ML estimates for real and hypothetical materials (not first-principles results).

| crystal | symmetry | system | method | remark | result |
|---|---|---|---|---|---|
| junction between YLuO3 and PbTiO3, pseudomorphic on BiScO3(001) | - | - | an ML model of a dielectric-dependent hybrid + SOC | this method failed a lab check | conduction-band offset (second layer minus the first layer) -3.32 eV |
| BaZnOS (010) deposited on Sb2Se3 (100) | - | - | ML-r²SCAN+rVV10 | this method failed a lab check | work of separation per unit area 0.30 J/m^2 |
| V8N | #136 | - | ML-r²SCAN, from the Fermi surface | - | average plasma frequency 3.98 eV |
| ThAgRb2Cl8 | #2 | - | ML-r²SCAN+rVV10 | - | effective mass of electrons 11.0 m0 |
| melt-quenched amorphous Zn0.63La0.25Ga0.12O1.185 | - | - | ML-r²SCAN+rVV10 | a learned potential made the glass | gravimetric density 5.77 g/cm³ |
| melt-quenched amorphous Al0.75Si0.19Zr0.06O1.625 | - | - | ML-r²SCAN+rVV10 | a learned potential made the glass | formation energy -3.18 eV per atom |
| Pt2Ti4Ni | #65 | - | ML-DFT-r2SCAN | - | estimated electronic band gap 0.00 eV |
| ThNBr | #129 | Ta_Th defect | ML-DFT-HSE06 | further charges may be stable | (0/+) defect level above the top of the valence band 2.18 eV |
| KCl (100) on SrH2 (001) | - | - | ML-r²SCAN+rVV10 with HSE06 band edges | - | valence-band offset (film minus the substrate) -2.52 eV |
| (101) V2CsOS2 surface | #123 | - | ML-DFT-r2SCAN | - | work function Φ 3.04 eV |
| Mg3W on amorphous HfSiO4 with 2 O/nm² between them | - | - | ML-DFT-r2SCAN | a learned potential made the glass | work per unit area to separate the interface without relaxation 1.81 J/m^2 |
| Zn7VTl7O9F22 | #31 | - | ML-DD-RSH-CAM with spin-orbit coupling | - | estimated electronic band gap 3.53 eV |